# Machine-learning estimates for possibly hypothetical materials (not first-principles results)

| Formula | Symmetry | Case | Theory | Remark | (0/1-) acceptor level above the valence band [eV] |
|---|---|---|---|---|---|
| zinc-blende MgTe | - | I_Te | ML-HSE06 | further charges may be stable | 3.3 |
| Sr₃AlP₃ | Cmce | Li_Sr | ML-r²SCAN+rVV10 with HSE06 band edges | further charges may be stable | 0.3 |
| Cs₂AuPS₄ | Pbcm | Au_S | ML-DD-RSH-CAM | further charges may be stable | 2.5 |
| Zn2Si2AsP3 | C2 | Li on Zn's site | ML-HSE06 | further charges may be stable | 0.0 |
| cubic AlN | F-43m | Si_N | ML-DD-RSH-CAM | further charges may be stable | 3.8 |
| BaSrYNbO₆ | P-1 | W_Nb | ML-HSE06 | further charges may be stable | 4.4 |
| MgGeP₂ | P-4m2 | P_Ge | ML-r²SCAN with HSE06 band edges | further charges may be stable | 1.3 |
| NaCuAl₂S₄ | Pc | Va_Al | ML-r²SCAN+rVV10 with HSE06 band edges | further charges may be stable | 1.0 |
| alpha-Ge₃N₄ | - | As_Ge | ML-r²SCAN with HSE06 band edges | further charges may be stable | 3.1 |
| BaMg(CO₃)₂ | R-3c | Y_Ba | ML-DD-RSH-CAM | further charges may be stable | 6.9 |
| RbLu₂TaAg₂S₇ | Ama2 | Va_Ag | ML-r²SCAN+rVV10 with HSE06 band edges | further charges may be stable | 0.2 |
| ordered Sn₀.₈₇₅Ge₀.₁₂₅S₂ | Immm | Va_Sn | ML-HSE06 | further charges may be stable | 1.5 |
| BaBeB₄O₈ | P2₁ | Oᵢ | ML-HSE06 | further charges may be stable | 3.5 |
| Nb₂PS₁₀ | P2₁2₁2 | N_S | ML-HSE06 | further charges may be stable | 0.9 |
| ordered AgIn₀.₅Ga₀.₅S₂ | I-4 | Cu_Ga | ML-r²SCAN with HSE06 band edges | further charges may be stable | 0.9 |
| Sc4In2O9 | P-3c1 | Mg on Sc's site | ML-HSE06 | further charges may be stable | 0.6 |
| Sn₃N₄ | Fd-3m | Au_Sn | ML-HSE06 | further charges may be stable | 1.2 |
| Y₈Sb₈Te₂₁O₃ | P-4 | Sn_Sb | ML-DD-RSH-CAM | further charges may be stable | 0.0 |
| Ba3V2O8 | R-3m | N on O's site | ML-r²SCAN with HSE06 band edges | further charges may be stable | 2.4 |
| ordered Mg₀.₄Cd₀.₂Zn₀.₄Te | I-4m2 | Li_Cd | ML-r²SCAN+rVV10 with HSE06 band edges | further charges may be stable | 0.2 |
| Lu₃AlO₆ | Cmc2₁ | Cl_O | ML-HSE06 | further charges may be stable | 5.4 |
| Rb₃BAs₄P₁₀ | P2/m | Asᵢ | ML-r²SCAN+rVV10 with HSE06 band edges | further charges may be stable | 1.1 |
| Ba₇Tl₈Ga₈PbF₄₈ | P3m1 | Mg_Ga | ML-r²SCAN with HSE06 band edges | further charges may be stable | 1.8 |